Estimates for ideal, clean interfaces

We ran ML-predicted r2SCAN+rVV10 on TiO(001) (C2/m) grown on ZnO(11-20) (P63mc) (remark: this method failed a lab check: work of separation) and found that its ideal work of separation (W_sep) is 2.4 J/m2.

When P4/mmm Sr2Nb5O9(001) on P4/nmm LaOCl(001) is calculated with ML-predicted r2SCAN+rVV10 (remark: this method failed a lab check: work of separation), the ideal work of separation (W_sep) is 0.9 J/m2.

When TiRe(100) (Pm-3m) grown on IrO2(110) (P42/mnm) is calculated with ML-predicted r2SCAN+rVV10, the ideal work of separation (W_sep) is 6.2 J/m2.

When Fm-3m Ir(111) on P4/nmm PrOBr(001) is calculated with ML-predicted r2SCAN+rVV10 (remark: this method failed a lab check: work of separation), the ideal work of separation (W_sep) is 0.5 J/m2.

When Pbam Ru5Si3(100) on P63/mmc Ti(0001) is calculated with ML-predicted r2SCAN+rVV10, the ideal work of separation (W_sep) is 5.6 J/m2.

We ran ML-predicted r2SCAN+rVV10 on Yb(100) (Fm-3m) grown on LaRh(010) (Cmcm) and found that its ideal work of separation (W_sep) is 1.4 J/m2.

We ran ML-predicted r2SCAN+rVV10 on NiSi2(110) (Fm-3m) grown on PdCu3(100) (Pm-3m) and found that its ideal work of separation (W_sep) is 3.2 J/m2.

We ran ML-predicted r2SCAN+rVV10 on Pnnm Zr2Se(100) on Cc Cu2GeS3(010) (remark: this method failed a lab check: work of separation) and found that its ideal work of separation (W_sep) is 1.9 J/m2.

We ran ML-predicted r2SCAN+rVV10 on HfS3(001) (P21/m) grown on Cs2PtC2(10-10) (P-3m1) and found that its ideal work of separation (W_sep) is 0.4 J/m2.

When Y2BiO2(001) (I4/mmm) grown on Sb2Te3(0001) (R-3m) is calculated with ML-predicted r2SCAN+rVV10 (remark: this method failed a lab check: work of separation), the ideal work of separation (W_sep) is 2.1 J/m2.

We ran ML-predicted r2SCAN+rVV10 on Sr(001) on an orthorhombic perovskite-type YAlO3(100) substrate (remark: this method failed a lab check: a work of adhesion's change between two substrates) and found that its separation work is 0.9 J/m2.

We ran ML-predicted r2SCAN+rVV10 on Cu2SnTe3(010) (Imm2) grown on NiO(100) (Fm-3m) (remark: this method failed a lab check: work of separation) and found that its ideal work of separation (W_sep) is 0.6 J/m2.